Learned estimates of DFT results for possibly hypothetical materials:

## Ca3HgBiPt6 (space group P3m1)
ML-r2SCAN+rVV10 results
net magnetic moment μ: 0.000 Bohr magnetons per atom

## Li₂NiP₂S₆ (space group P312, No. 149)
ML-r2SCAN+rVV10 results
net magnetic moment μ: 0.001 Bohr magnetons per atom

## Tl₈Al₄Ge₂Te₃Se₁₁ (space group P1, No. 1)
ML-DFT (r2SCAN) results
net magnetic moment μ: 0.000 Bohr magnetons per atom

## BaIn₂O₄ (space group Fd-3m, No. 227)
ML-hybrid DFT (HSE06) results
net magnetic moment μ: 0.000 Bohr magnetons per atom

## NaScPS₆N (space group P2₁, No. 4)
ML-DFT (r2SCAN) results
net magnetic moment μ: 0.000 Bohr magnetons per atom

## MgGePb₂As₄ (space group I-4, No. 82)
ML-r2SCAN+rVV10 results
net magnetic moment μ: 0.000 Bohr magnetons per atom

## Hf₃ZnC₂Bi (space group P2/m, No. 10)
ML-DFT (r2SCAN) results
net magnetic moment μ: 0.000 Bohr magnetons per atom

## Ba₁₆Cu₂Rh₃Se₇ (space group P1, No. 1)
ML-r2SCAN+rVV10 results
net magnetic moment μ: 0.015 Bohr magnetons per atom